Surrogate-model predictions

| Crystal | Symmetry | System | Theory | Remark | Result |
|---|---|---|---|---|---|
| 2H-MoS2 | P63/mmc | 1NN complex of substitutional O on the S site with As substituting for Mo | surrogate HSE06 | - | binding energy evaluated at mid-gap 0.22 eV |
| rutile TiO2 | P42/mnm | C interstitial adjacent to Hf on the Ti sublattice | ML-predicted HSE06 | - | fixed-charge binding energy for Hf_Ti(0) + C_i(+1) → Hf_Ti–C_i(+1) 0.05 eV |
| Al2O3 | R-3c | substitutional As on the O sublattice diffusing with a O vacancy with charge +1, corundum | estimated HSE06 | - | migration barrier 3.07 eV |
| 4H-SiC | - | Cr_i interstitial beside Mg in place of one Si atom | ML-HSE06 | - | energy gain upon Mg_Si(-1) + Cr_i(+1) → Mg_Si–Cr_i(0) 2.69 eV |
| monoclinic HfO2 | P21/c | C on Hf's site next to W on Hf's site | ML-predicted HSE06 | shallow levels aren't counted | depth of the -3/-4 level below the CBM 0.73 eV |
| wurtzite GaN | P63mc | F interstitial beside a Nb_Ga substitution | ML-HSE06 | shallow levels aren't counted | energy of the 0/-1 transition above the valence band top 3.07 eV |
| cubic GaAs | - | substitutional W on the Ga site next to the Ge_Ga substitutional defect | ML-HSE06 | shallow levels aren't counted | +1/0 thermodynamic level below the CBM 0.32 eV |
| bulk hexagonal BN | - | 1NN complex of the O-on-N substitution with Sb substituting for B | surrogate HSE06 | - | binding energy associated with O_N(+1) + Sb_B(+2) → O_N–Sb_B(+3) -1.85 eV |
| cubic BAs | - | Cd atom occupying a B site paired with an O interstitial | estimated HSE06 | shallow levels aren't counted | transition level above valence band (0/-1) 0.63 eV |
| zinc-blende SiGe | F-43m | interstitial H next to interstitial Ni, an ordered alloy | ML-HSE06 | shallow levels aren't counted | transition level above valence band (+1/0) 0.43 eV |
| monoclinic ZrO2 | P21/c | Te at an O site beside Mg replacing a Zr atom | surrogate HSE06 | - | charge-conserving binding energy for Mg_Zr(0) + Te_O(+2) → Mg_Zr–Te_O(+2) 3.48 eV |
| wurtzite AlN | - | one Fe atom in place of a host Al atom in the first coordination shell of substitutional Zr on the Al site | estimated HSE06 | - | fixed-charge binding energy for Fe_Al(-1) + Zr_Al(-1) → Fe_Al–Zr_Al(-2) 0.38 eV |
| Si | - | pair made of copper in an interstitial position and vanadium in an interstitial position | ML-hybrid DFT (HSE06) | - | Eb (energy released on pairing) for neutral defects 0.93 eV |
| Hf0.5Zr0.5O2 in hafnia's polar orthorhombic form, with Hf and Zr in alternate (001) planes | - | C on Hf's site next to N on O's site | ML-predicted HSE06 | - | binding energy for C_Hf(-4) + N_O(-1) → C_Hf–N_O(-5) -0.14 eV |
| InGaZnO4 | P2/m | Mg replacing a Ga atom paired with a S_O substitution, an ordered alloy | ML-predicted HSE06 | - | binding energy of the complex formed via Mg_Ga(-1) + S_O(0) → Mg_Ga–S_O(-1) -0.04 eV |
| Ge | - | mobile interstitial Mn [+3], diamond-cubic | ML-estimated r2SCAN | - | kinetic barrier to long-range diffusion 0.67 eV |
| rhombohedral LiTaO3 | - | interstitial I in the +3 charge state | ML-r2SCAN | - | activation energy for migration 2.15 eV |
| Sc2O3 | Ia-3 | -1 state of Br_int, bixbyite | estimated HSE06 | - | migration barrier 1.58 eV |
| WS2 | - | Zr_int in charge state +1, bulk 2H | ML-r2SCAN | - | migration barrier 1.52 eV |
| β-Ga2O3 | - | substitutional Mo on the Ga site immediately neighbouring one Mo atom in place of a host Ga atom | estimated HSE06 | - | neutral binding energy 0.19 eV |
| hafnon (HfSiO4) | - | complex of Be at an interstitial site and the Zn-on-Hf substitution at nearest-neighbour separation | surrogate HSE06 | shallow levels aren't counted | depth of the 0/-2 level below the CBM 1.19 eV |
| 2H-WSe2 | P63/mmc | Li at an interstitial site adjacent to the O_Se substitutional defect | ML-predicted HSE06 | - | binding energy (positive if they attract) (between neutral defects) 0.01 eV |
| ZrSiO4 | I41/amd | vacancy-mediated Ga_O (V_O partner) with charge +1, zircon-type | ML-predicted r2SCAN | - | migration barrier 3.26 eV |
| α-quartz SiO2 | - | Ca-on-Si substitution and the O monovacancy side by side | ML-estimated HSE06 | shallow levels aren't counted | ε(0/-1) referenced to the valence band edge 4.68 eV |
| β-Si3N4 | P63/m | Zr on Si's site next to interstitial vanadium (V, which isn't a vacancy) | surrogate HSE06 | - | binding energy (positive if they attract) (Zr_Si(-1) + vanadium_i(-1) → Zr_Si–vanadium_i(-2)) 1.11 eV |
| antiferrodistortive SrTiO3 | - | Te_O-V_O complex | surrogate HSE06 | shallow levels aren't counted | +6/+4 charge-state transition energy above the VBM 0.9 eV |
| La2O3 | - | Cl interstitial, q = +1, hexagonal | ML-predicted r2SCAN | - | migration enthalpy 1.3 eV |
| rutile GeO2 | P42/mnm | nearest-neighbour configuration of the Ti-on-Ge substitution and P occupying one Ge site | ML-predicted HSE06 | - | binding energy with the Fermi level at mid-gap 0.17 eV |
| fluorite CaF2 | - | Cl replacing a F atom next to an Y_Ca substitution | ML-predicted HSE06 | shallow levels aren't counted | +1/-1 thermodynamic level (from VBM) 8.61 eV |
| bixbyite In2O3 | Ia-3 | Mn atom at an interstitial site beside As at an O site | ML-predicted HSE06 | shallow levels aren't counted | E_C − ε(+5/+4) 1.96 eV |
| orthorhombic NiSi | - | W_Ni–V_Ni pair | surrogate r2SCAN | - | migration barrier 2.56 eV |